These calculated values have been blurred a little, so none is exact.

Result for Pmn21 Cu3PSe4(010) on P63mc ZnS(10-10) [4H polytype], approximate r2SCAN+rVV10 with HSE06 band edges level, valence band step from the substrate to the film: about 1.41 eV.
Result for Be in place of Al or Ga at the interface of Al0.25Ga0.75N on GaN(0001) (2.85×10¹⁴ per cm²), approximate HSE level, E_rel (Al site, Al0.25Ga0.75N interior, main interface site = 0): about 0.04 eV.
For the ideal work of separation (unrelaxed) of monolayer MoSe2 on Pt(100), approximate r2SCAN+rVV10 yields 1.83 J m-2.
Within approximate HSE, the association energy for Fermi level at the host's own trapped hole's level (positive = bound) for F_{i}–F_{i} in calcium fluoride (No. 225) (remark: the host may rearrange around F_i(+1)) comes to 0.07 eV.
Note on Si_{Ga}–O_{As} in gallium arsenide (remark: O_As–Si_Ga(-2) has rearranged away from the named sites): (0/2-) transition level above the valence band with approximate HSE is about 0.64 eV.
In the approximate r²SCAN description of Te_{Si}–Pt_{Si} in silicon, the lowest energy found relative to the nearest-neighbour configuration for defects 5.45 Å apart in charge state 0 is 0.97 eV.
Note on YSi2 (11-20) [P6/mmm] on a KErS2 (0001) [R-3m] substrate (remark: this method failed a lab check: work of separation): work of separation with approximate r2SCAN+rVV10 is about 0.1 J m-2.
Note that the approximate HSE association energy for Fermi level at the conduction band minimum (positive = bound) for Zr_{La}–Si_{La} in hexagonal lanthanum oxide (remark: the host may rearrange around Si_La–Zr_La(-2)) is 0.78 eV.
The approximate r2SCAN+rVV10 value of the work of separation for a Co (0001)/BaO (110) (rock salt type) stack (remark: this method failed a lab check: a work of adhesion's change between two substrates) is 1.1 J m-2.
Q: What is the approximate HSE06 + SOC conduction band step from the first layer to the second layer for the In0.3125Al0.4375Ga0.25N/InGaN (18.75% In) heterojunction, pseudomorphic on ZnO(0001)? A: -0.29 eV.
The approximate r2SCAN+rVV10 with HSE06 band edges result for the valence band step from the substrate to the film of GaAsO4 (0001) [P3121] on MoS2 (0001) [P63/mmc] is about -2.92 eV.
Evaluating the highest transition state energy for dopant hopping for diffusion of the O_{S}-V_{S} complex in bulk 2H-molybdenum disulfide (neutral charge state) (remark: At the highest saddle the closed shell isn't the lowest electronic state; If the spin changes on the way, to 2 unpaired electrons, the barrier in r2SCAN could be as low as 2.74 eV; If the spin changes on the way, to 2 unpaired electrons, the barrier in HSE06 could be as low as 2.54 eV) with approximate r²SCAN gives 2.90 eV.
